Compound & Method & Contact potential difference [eV] \\
\hline
Ni$_3$P(110) on a Cu(110) substrate & ML-r²SCAN+rVV10 & 0.35 \\
HfTe$_3$(001) on a ZrSi$_2$(010) substrate & ML-r²SCAN+rVV10 & 1.38 \\
Pt$_2$Te$_3$(0001) on a NiSi(011) substrate & ML-r²SCAN+rVV10 & -0.09 \\
PtSi(101) on a RuAl(100) substrate & ML-r²SCAN+rVV10 & 0.62 \\
MoP$_2$(111) on a LaMg(110) substrate & ML-r²SCAN+rVV10 & 1.45 \\
Pt(111) on a Cu$_6$Sn$_5$(100) substrate & ML-r²SCAN+rVV10 & 1.31 \\
PtSi(011) on a TiGa$_3$(101) substrate, fit 2 & ML-r²SCAN+rVV10 & 0.58 \\
Al(111) on a W$_2$C(010) substrate & ML-r²SCAN+rVV10 & -0.59 \\
Fm-3m Al(100) on P63/mcm Hf5Si3(10-10) & ML-r²SCAN+rVV10 & 0.56 \\
TbMg(111) on an A15 W(111) substrate & ML-r²SCAN+rVV10 & -1.61 \\
I4/mmm In(001) on Pm-3m ThRh3(100) & ML-r²SCAN+rVV10 & -0.77 \\
Fm-3m TiC(100) on Fm-3m InTe(100), fit 2 & ML-r²SCAN+rVV10 & 0.18 \\
Ni$_2$Ge(100) on a Zr(0001) substrate & ML-r²SCAN+rVV10 & 0.37 \\
Pt(111) on a NbP(101) substrate, fit 2 & ML-r²SCAN+rVV10 & 1.28 \\
Nb$_5$Se$_4$(110) on a CoGe$_2$(110) substrate & ML-r²SCAN+rVV10 & -0.85 \\
LaBi(100) on a W$_2$C(010) substrate & ML-r²SCAN+rVV10 & -0.93 \\
Im-3m Mo(100) on Fm-3m CoSi2(111) & ML-r²SCAN+rVV10 & -1.22 \\
monoclinic MoO$_2$(100) on a LaTe(100) substrate, fit 2 & ML-r²SCAN+rVV10 & 1.69 \\
Mo$_2$N(001) on a NiSb(10$\bar{1}$0) substrate & ML-r²SCAN+rVV10 & -1.05 \\
I4/mcm Fe2B(101) on I4/mmm ZrAl3(001) & ML-r²SCAN+rVV10 & -0.01 \\
ThNi$_2$(10$\bar{1}$0) on a ZrSiS(001) substrate & ML-r²SCAN+rVV10 & -0.29 \\
Cu$_{15}$Si$_4$(110) on a PtCoO$_2$(0001) substrate & ML-r²SCAN+rVV10 & -0.69 \\
BaMoO$_3$(111) on a CoGe(110) substrate & ML-r²SCAN+rVV10 & -0.80 \\
TaAs(001) on a GaAs(100) [Fm$\bar{3}$m] substrate & ML-r²SCAN+rVV10 & -0.15 \\
Ta$_2$Si(211) on a cubic TaN(100) substrate & ML-r²SCAN+rVV10 & 1.25 \\
K(110) on a LaMg(100) substrate & ML-r²SCAN+rVV10 & -0.43 \\
Pm-3m PrB6(111) on C2/m TaAs2(10-1), fit 2 & ML-r²SCAN+rVV10 & -1.08 \\
Pd$_2$Si(11$\bar{2}$1) on a TiIr$_3$(110) substrate, fit 3 & ML-r²SCAN+rVV10 & 0.30 \\
Pm-3m LaPd3(110) on Pm-3m Ni3Ge(110) & ML-r²SCAN+rVV10 & -0.22 \\
LaSn$_3$(111) on a Mg(0001) substrate, fit 3 & ML-r²SCAN+rVV10 & -0.04 \\
LaSn$_3$(110) on an Al(111) substrate, fit 2 & ML-r²SCAN+rVV10 & -0.37 \\
DyH$_2$(110) on a FePt(001) substrate & ML-r²SCAN+rVV10 & -2.86 \\